# Properties predicted by machine learning for real and hypothetical materials

TiTa2O7 [Pa-3], Ta and Ti on each other's sites, charge: 0; ML-r²SCAN; close anti-site pair energy: 0.39 eV